Surrogate-model predictions.

ML-r2SCAN+rVV10 with HSE06 band edges predicts that chlorine incorporated on the sulfur sublattice in Y4HgSb2S7 (R3m) (under the most favorable growth conditions for the defect) (remark: further charges may be stable) has a formation energy with the Fermi level at midgap of 0.62 eV.

ML-r2SCAN with HSE06 band edges predicts that phosphorus at an interstitial site in Al4SiC4 (P6_3mc) (under the most favorable growth conditions for the defect) (remark: further charges may be stable) has a formation energy with the Fermi level at midgap of 4.88 eV.

ML-r2SCAN+rVV10 with HSE06 band edges predicts that a strontium vacancy in SrTe (strontium telluride) (Fm-3m) (under the most favorable growth conditions for the defect) (remark: further charges may be stable) has a formation energy with the Fermi level at midgap of 1.14 eV.

ML-r2SCAN with HSE06 band edges gives a calcium vacancy in ordered Sr0.75Ca0.25O2 (P4/mmm) (under the most favorable growth conditions for the defect) (remark: further charges may be stable) a formation energy with the Fermi level at midgap of -0.38 eV.

an ML model of the study of a defect (r2SCAN+rVV10, against HSE06's band edges) gives carbon incorporated on the selenium sublattice in ordered CdS0.5Se0.5 (R3m) (remark: further charges may be stable) a formation energy of the defect with the Fermi level at mid-gap, under growth conditions that favour it of 4.47 eV.

ML-r2SCAN with HSE06 band edges gives molybdenum incorporated on the tantalum sublattice in Ta2O5 (tantalum oxide) (C2/c) (under the most favorable growth conditions for the defect) (remark: further charges may be stable) a formation energy with the Fermi level at midgap of -0.04 eV.

an ML model of the study of a defect (r2SCAN+rVV10, against HSE06's band edges, with one trapped carrier's self-interaction removed) predicts that Sb on Te's site in MgCd3Te4 (P-43m) (remark: further charges may be stable) has a formation energy of the defect with the Fermi level at mid-gap, under growth conditions that favour it of 0.77 eV.

ML-r2SCAN with HSE06 band edges predicts that vanadium incorporated on the copper sublattice in SrCuSbOSe2 (P2_1/m) (under the most favorable growth conditions for the defect) (remark: further charges may be stable) has a formation energy with the Fermi level at midgap of 3.37 eV.

ML-r2SCAN with HSE06 band edges gives arsenic incorporated on the germanium sublattice in Ca2GeO4 (Fddd) (under the most favorable growth conditions for the defect) (remark: further charges may be stable) a formation energy with the Fermi level at midgap of -0.29 eV.

ML-r2SCAN+rVV10 with HSE06 band edges predicts that aluminum incorporated on the silicon sublattice in Ag2MgSiTe4 (I-42m) (under the most favorable growth conditions for the defect) (remark: further charges may be stable) has a formation energy with the Fermi level at midgap of 0.01 eV.

ML-r2SCAN with HSE06 band edges gives a potassium-on-silicon antisite defect in KCd6Si14As12P3 (R-3m) (under the most favorable growth conditions for the defect) (remark: further charges may be stable) a formation energy with the Fermi level at midgap of 2.99 eV.

ML-r2SCAN with HSE06 band edges predicts that an iron interstitial in FeIn2Te4 (iron indium telluride) (I-4) (under the most favorable growth conditions for the defect) (remark: further charges may be stable) has a formation energy with the Fermi level at midgap of 1.52 eV.

ML-r2SCAN with HSE06 band edges gives a magnesium vacancy in MgNi3O4 (magnesium nickel oxide) (Cm) (under the most favorable growth conditions for the defect) (remark: further charges may be stable) a formation energy with the Fermi level at midgap of 1.11 eV.

an ML model of the study of a defect (r2SCAN, against HSE06's band edges, with one trapped carrier's self-interaction removed) gives F on Se's site in CdBeSe2 (I-42d) (remark: further charges may be stable) a formation energy of the defect with the Fermi level at mid-gap, under growth conditions that favour it of 1.67 eV.

ML-r2SCAN+rVV10 with HSE06 band edges gives carbon incorporated on the antimony sublattice in InGaAlSb3 (indium gallium aluminum antimonide) (Imm2) (under the most favorable growth conditions for the defect) (remark: further charges may be stable) a formation energy with the Fermi level at midgap of 2.12 eV.

ML-r2SCAN with HSE06 band edges gives erbium incorporated on the hafnium sublattice in HfO2 (hafnium oxide) (C2/m) (under the most favorable growth conditions for the defect) (remark: further charges may be stable) a formation energy with the Fermi level at midgap of 0.08 eV.